Learned estimates of DFT results for materials that may not exist.

Calculations on AgGdBaTeSe2 (Cmcm, #63) with ML-r2SCAN+rVV10 yield an effective mass of holes of 0.56 m₀. With ML-r2SCAN+rVV10, we obtain for Ba2Sr3La6NpScTe18 (P21/c) an effective mass of holes of 1.76 m₀. With ML-r2SCAN+rVV10, we obtain for AgYCl4 (C2/m) an effective mass of holes of 1.96 m₀. With ML-r2SCAN+rVV10, we obtain for C14H18MgO (C2/c, #15) an effective mass of holes of 7.8 m₀. Calculations on BiTbO2Cl2 (P4mm, #99) with ML-r2SCAN+rVV10 yield an effective mass of holes of 1.61 m₀. Calculations on C19H16BrNO (P2_1, #4) with ML-r2SCAN+rVV10 yield an effective mass of holes of 9.3 m₀. Calculations on ordered Ba0.8Sr0.2I2 (I4/m, #87) with ML-r2SCAN+rVV10 yield an effective mass of holes of 1.45 m₀. With ML-r2SCAN+rVV10, we obtain for RbH3S (Pmc2_1, #26) an effective mass of holes of 2.17 m₀. Calculations on Cd3Te2Br2Cl (P4_2/nmc, #137) with ML-r2SCAN+rVV10 yield an effective mass of holes of 1.15 m₀. With ML-r2SCAN+rVV10, we obtain for Sn2MnCeSrRbSe7 (P4/m, #83) an effective mass of holes of 2.25 m₀. With ML-r2SCAN+U, we obtain for Ni8NbTa3Sc4O24 (P2_1, #4) an effective mass of holes of 7.4 m₀. Calculations on La3SeBr7 (Pc, #7) with ML-r2SCAN+rVV10 yield an effective mass of holes of 2.87 m₀. Calculations on C11H16Cl3N3OV (P2_1, #4) with ML-r2SCAN+rVV10 yield an effective mass of holes of 27.6 m₀. Calculations on AgBaPS4 (I-4, #82) with ML-r2SCAN+rVV10 yield an effective mass of holes of 1.64 m₀. Calculations on HgBe3Te4H8Cl4 (Cc, #9) with ML-r2SCAN+rVV10 yield an effective mass of holes of 1.51 m₀. Calculations on Bi2Ga2TeC2O8 (C2, #5) with ML-r²SCAN yield an effective mass of holes of 1.76 m₀.